Values estimated by a neural network for possibly hypothetical materials.

When RhIr2Ba6 in P-31m, No. 162 is calculated with ML-DFT-r2SCAN, the reflectivity at the bottom of the spectral dip is 36.3 %. We ran ML-DFT-r2SCAN on Y2BTe in R-3m, No. 166 and found that its predicted fundamental gap including spin–orbit effects is 0.00 eV. When a pentavanadium trisilicide (100) [I4/mcm]/KLaTe2 (11-20) [R-3m] junction, coincidence cell 2 is calculated with ML-r2SCAN+rVV10, the interface dipole (ID) is 0.46 eV. We ran ML-DFT-r2SCAN on TlLa3C in Pm-3m, No. 221 and found that its R at λ = 550 nm is 51.2 %. When Ca2Cu3RuO6 in C2 is calculated with ML-r2SCAN shifted to the HSE06 gap, the α_dir(589 nm) is 8.1 per μm. When Na4RuH6 in Immm is calculated with ML-r2SCAN shifted to the HSE06 gap + spin-orbit coupling, the RI at 589 nm is 1.91. We ran ML-r2SCAN+U on Ni3Tc3Eu2LaO18 in P1, No. 1 and found that its effective mass of electrons along the crystallographic c axis is 21.1 m₀. We ran ML-DFT-r2SCAN on Al5Ni4Ta in P4/mmm, No. 123 and found that its bulk resistivity × electron mean free path is 12.2 ×10⁻¹⁶ Ω m². We ran ML-DFT-r2SCAN on Gd3ONTe2 in Pnma, No. 62 and found that its logarithmic volume derivative of the magnetic moment is 0.00. When the point defect Cl_{O} in YP5O14 in C2/c, No. 15 (growth conditions giving the lowest defect formation energy) is calculated with ML-r2SCAN with HSE06 band edges (remark: further charges may be stable), the E_form at the VBM (q = +1) is -2.01 eV. We ran ML-r2SCAN+rVV10 on LiCdCl3 in R3c and found that its cohesive energy Ec is 3.03 eV atom⁻¹. When Fm-3m ErAs(100) on R-3m Sb2Te3(0001) is calculated with ML-r2SCAN+rVV10, the interface dipole (ID) is -0.17 eV.